the hexagonal Dy(10$\bar{1}$1)/cubic NiAl(110) interface was studied in ML-r2SCAN+rVV10 (remark: this method failed a lab check), where its work of separation equals 2.94 J/m².

Fr$_{7}$NaGa$_{3}$F$_{17}$ (Fdd2) was studied in ML-r2SCAN, where its static dielectric constant equals 8.1.

La2Zr6Zn3Co2Sn (Immm) was studied in ML-r2SCAN, where its shear modulus equals 37.8 GPa.

Within ML-r2SCAN, RbZnAs (P4/nmm) (temperature: 300) is found to have a mean lattice thermal conductivity with one isotope of each element at 300 K by the Boltzmann equation in r2SCAN of 2.06 W/(m K).